Estimates for ideal, clean interfaces

1. Fm-3m KF(100) on Fm-3m Rb2TeCl6(100): ML-estimated r²SCAN+rVV10 work of separation 0.18 J m⁻²
2. cubic Yb(100) grown on orthorhombic IrGe(001): ML-estimated r²SCAN+rVV10 work of separation 3.02 J m⁻²
3. cubic LaRh2(111) grown on monoclinic MoO2(010): ML-estimated r²SCAN+rVV10 work of separation 2.35 J m⁻²
4. hexagonal NbN(10-11) grown on cubic PrB6(111): ML-estimated r²SCAN+rVV10 work of separation 2.72 J m⁻²
5. L12 ScRh3(110) grown on orthorhombic LaGaO3(001): ML-estimated r²SCAN+rVV10 (remark: this method failed a lab check: work of separation) work of separation 1.92 J m⁻²
6. tetragonal ZrH2(101) grown on tetragonal PbTiO3(100): ML-estimated r²SCAN+rVV10 (remark: this method failed a lab check: work of separation) work of separation 1.76 J m⁻²
7. hcp Os(10-11) grown on cubic CoAl(110): ML-estimated r²SCAN+rVV10 work of separation 5.13 J m⁻²
8. CuZn(110) on top of ZnO(11−20): ML-estimated r²SCAN+rVV10 (remark: this method failed a lab check: a work of adhesion's change between two substrates) work of separation 1.26 J m⁻²
9. Im-3m Ta(100) on I-42d AgAlSe2(110): ML-estimated r²SCAN+rVV10 (remark: this method failed a lab check: work of separation) work of separation 2.72 J m⁻²
10. Ba(110) on NiGe(111) (MnP structure): ML-estimated r²SCAN+rVV10 (remark: this method has passed no lab check, and failed one on pairs that react) work of separation 2.02 J m⁻²
11. hexagonal PtSn(10-11) grown on cubic LaSe(100): ML-estimated r²SCAN+rVV10 work of separation 2.06 J m⁻²
12. α-CdP2(100) grown on 4H SiC(11-20): ML-estimated r²SCAN+rVV10 work of separation 1.19 J m⁻²